Estimated by a model fitted to DFT

According to surrogate r²SCAN+rVV10, Fm-3m LaSb(100) on R-3 CaSnO3(0001) (remark: this method failed a lab check: work of separation) has an ideal work of separation (W_sep) of 0.72 J m⁻².

At the surrogate r²SCAN+rVV10 level, iron(110) on a FeB-type hafnium monosilicide (210) substrate (remark: this method has passed no lab check, and failed one on pairs that react) shows a separation work of 3.88 J m⁻².

At the surrogate r²SCAN+rVV10 level, Fm-3m Ir2P(111) on R-3m Pt2Te3(0001) shows an ideal work of separation (W_sep) of 2.02 J m⁻².

At the surrogate r²SCAN+rVV10 level, P63/mmc MnAs(10-11) on Pm-3m TmMg(110) shows an ideal work of separation (W_sep) of 2.55 J m⁻².

At the surrogate r²SCAN+rVV10 level, lutetium(10-11) deposited on thorium silicate (100) (remark: this method failed a lab check: work of separation) shows an ideal work of separation (W_sep) of 1.9 J m⁻².

According to surrogate r²SCAN+rVV10, gadolinium aluminate (110) deposited on ruthenium diarsenide (010) has an ideal work of separation (W_sep) of 1.02 J m⁻².

According to surrogate r²SCAN+rVV10, PtCoO2(01-12) deposited on KSmS2(10-11) (remark: this method failed a lab check: work of separation) has an ideal work of separation (W_sep) of 0.8 J m⁻².

At the surrogate r²SCAN+rVV10 level, R-3m PdCoO2(0001) on R-3m RbLaS2(10-14) (remark: this method failed a lab check: work of separation) shows an ideal work of separation (W_sep) of 1.92 J m⁻².

According to surrogate r²SCAN+rVV10, tetragonal hafnium oxide (101) deposited on AlGaN2(110) [wurtzite (10-10)] has an ideal work of separation (W_sep) of 2.04 J m⁻².

According to surrogate r²SCAN+rVV10, PtSn(10-10) deposited on platinum(110) has an ideal work of separation (W_sep) of 3.57 J m⁻².

At the surrogate r²SCAN+rVV10 level, KYS2(10-14) deposited on beryllium telluride (110) shows an ideal work of separation (W_sep) of 0.47 J m⁻².

According to surrogate r²SCAN+rVV10, ThRh3(110) deposited on magnesium orthogermanate (111) (remark: this method failed a lab check: work of separation) has an ideal work of separation (W_sep) of 2.3 J m⁻².